{"formula": "YTe on Si(001), with segregated La", "xc": "ML-r²SCAN with HSE06 band edges", "remark": "this method failed a lab check", "electron barrier [eV]": 0.3}
{"formula": "YH2 on a c-BN(001) substrate", "xc": "ML-r²SCAN with HSE06 band edges", "remark": "this method failed a lab check", "electron barrier [eV]": 3.0}
{"formula": "Rh3Te2 on a 4H-SiC(0001) substrate", "xc": "ML-r²SCAN with HSE06 band edges", "remark": "this method failed a lab check", "electron barrier [eV]": 1.3}
{"formula": "LuB2 on a Si(111) substrate", "xc": "ML-r²SCAN with HSE06 band edges", "remark": "this method failed a lab check", "electron barrier [eV]": 0.4}
{"formula": "VSi2 on an AlAs(110) substrate", "xc": "ML-r²SCAN with HSE06 band edges", "remark": "this method failed a lab check", "electron barrier [eV]": 0.9}
{"formula": "Y5Sn3 on an InAs(001) substrate", "xc": "ML-r²SCAN with HSE06 band edges", "remark": "this method failed a lab check", "electron barrier [eV]": -0.6}
{"formula": "Sc3In on a GaSb(001) substrate", "xc": "ML-r²SCAN with HSE06 band edges", "remark": "this method failed a lab check", "electron barrier [eV]": 0.2}
{"formula": "LaPb3 on an InAs(110) substrate", "xc": "ML-r²SCAN with HSE06 band edges", "remark": "this method failed a lab check", "electron barrier [eV]": -0.5}
{"formula": "AuPb3 on AlN(0001)", "xc": "ML-r²SCAN with HSE06 band edges", "remark": "this method failed a lab check", "electron barrier [eV]": 2.1}
{"formula": "NbPtSi on a Si(110) substrate, with Sb segregated at the interface", "xc": "ML-r²SCAN with HSE06 band edges", "remark": "this method failed a lab check", "electron barrier [eV]": 0.4}
{"formula": "Mo3Si on a GaN(000-1) substrate", "xc": "ML-r²SCAN with HSE06 band edges", "remark": "this method failed a lab check", "electron barrier [eV]": 0.6}
{"formula": "TaNi2Ga on a Ga2AsP(001) substrate", "xc": "ML-r²SCAN with HSE06 band edges", "remark": "this method failed a lab check", "electron barrier [eV]": 1.0}
{"formula": "LaZn4 on a Ge(110) substrate", "xc": "ML-r²SCAN with HSE06 band edges", "remark": "this method failed a lab check", "electron barrier [eV]": 0.5}
{"formula": "RhBi2 on an AlGaN2(000-1) substrate", "xc": "ML-r²SCAN with HSE06 band edges", "remark": "this method failed a lab check", "electron barrier [eV]": 2.9}
{"formula": "ScIn3 on a 3C-SiC(001) substrate", "xc": "ML-r²SCAN with HSE06 band edges", "remark": "this method failed a lab check", "electron barrier [eV]": 0.3}
{"formula": "CaAl2 on a ZnO(000-1) substrate", "xc": "ML-r²SCAN with HSE06 band edges", "remark": "this method failed a lab check", "electron barrier [eV]": -0.1}